{"compound": "Tb16WP15", "space_group": "Im-3m", "method": "ML-r2SCAN", "reflectance R(λ_dip) [%]": 33}
{"compound": "InMo3N5", "space_group": "P63/mmc", "method": "ML-r2SCAN", "reflectance R(λ_dip) [%]": 34}
{"compound": "rhombohedral Sc-Ru-Al compound Sc4Ru3Al", "space_group": "No. 166", "method": "ML-r2SCAN", "reflectance R(λ_dip) [%]": 42}
{"compound": "La2Rh3AuAl4", "space_group": "P-4m2", "method": "ML-r2SCAN", "reflectance R(λ_dip) [%]": 50}